Estimated by a model fitted to DFT

ordered Hf0.5Zr0.5O2 (Pc), Li–vacancy complex (Li(Hf)–V(Hf)), ordered alloy phase; estimated DFT-HSE06 (remark: shallow levels aren't counted); (-/0) acceptor level above the valence band 1.12 eV